However they are worded, all statements below give machine-learned estimates of the named method's results, not calculations or measurements. Some random noise has been added.

Modelling a defect pair of a substitutional Sc impurity at the Si site and a Cr interstitial defect (Sc(Si)–Crᵢ) in zinc-blende SiGe (F4̄3m, an ordered alloy) with estimated hybrid DFT (HSE06), one finds that the E_bind (neutral defects, isolated defects minus complex) is about 1.4 eV.
The estimated hybrid DFT (HSE06) result for the trap binding energy (last interstitial only, all species neutral, positive if trapped) of the complex formed when silver at an interstitial site joins the Al4V cluster in diamond-cubic germanium (Fd-3m, cubic) is 2.60 eV.
The value we adopt for the estimated hybrid DFT (HSE06) total vacancy-dopant binding energy of a vacancy decorated with one Sb and three Bi on adjacent substitutional sites in Si (remark: all defects neutral) is 6.5 eV.
Result for the Be-Sc pair (Be_Si–Sc_i) in zinc-blende SiGe (F-43m, an ordered alloy), estimated hybrid DFT (HSE06) level, E_bind (neutral defects, > 0 is attractive): about 2.2 eV.
For the association energy (neutral defects, > 0 is attractive) of a strontium–palladium defect pair (SrSi–PdSi) in zinc blende Si0.5Ge0.5 (an ordered alloy), estimated hybrid DFT (HSE06) yields 1.11 eV.
If you need the total vacancy-dopant binding energy for the vacancy-centred As2SV cluster in Si (remark: all defects neutral), estimated hybrid DFT (HSE06) gives about 6.1 eV.
Note that the estimated hybrid DFT (HSE06) pairing energy (positive = bound) for neutral defects for substitutional Li neighboring substitutional Be (LiGe–BeGe) in germanium (Ge) is 1.00 eV.
With exchange and correlation described by estimated hybrid DFT (HSE06), the binding energy (positive if they attract) (between neutral defects) for a nearest-neighbor Na_Ge–Cr_Ge pair in diamond-cubic germanium is about 1.3 eV.
Turning to the carbon–ruthenium complex (C_Si–Ru_i) in diamond cubic Si (Fd-3m, #227), the estimated hybrid DFT (HSE06) binding energy (positive if they attract) (between neutral defects) amounts to about 0.6 eV.
Result for an interstitial platinum atom held at a vacancy with four Mg on neighbouring lattice sites in diamond cubic silicon (Fd-3m), estimated hybrid DFT (HSE06) level, sequential binding energy (energy with which the preformed neutral cluster holds one further neutral interstitial): 2.9 eV.
Within estimated hybrid DFT (HSE06), the binding energy (positive if they attract) (between neutral defects) for the Sb_Si–Ta_i pair in zinc blende SiGe (modeled as an ordered alloy) comes to about -0.1 eV.
